ML estimates for materials that may not exist:

[ML-DFT (r2SCAN)] film of crystalline TlTaN2 on amorphous Al2O3 (remark: a learned potential made the glass; this method failed a lab check): effective workfunction Φ_eff = 4.23 eV
[ML-r2SCAN+rVV10] AgC3P2H6S in P3: electron effective mass m* = 1.14 m_0
[ML-r2SCAN+rVV10] La4SiAsW in Ibam: formation energy per atom = -0.61 eV/atom
[ML-r2SCAN+rVV10 with HSE06 band edges] Ni(111) on top of KCl(001) (rock salt type): electron barrier height = 2.65 eV
[ML-DFT (r2SCAN)] Lu2 Ni1 O9 Y4 Zn2 in P-3m1: bulk modulus = 131 GPa
[ML-DFT (r2SCAN)] V2AlC on top of Ga2AsP(110): areal energy density of the interface = 0.71 J/m²
[ML-r2SCAN+U+rVV10] double perovskite Sr2CdWO6 (101) surface in P21/c: valence band maximum below the vacuum level = 5.05 eV
[ML-DFT (r2SCAN)] lithium lead cadmium oxide (Li6PbCd2O6) in R-3: predicted energy gap = 2.69 eV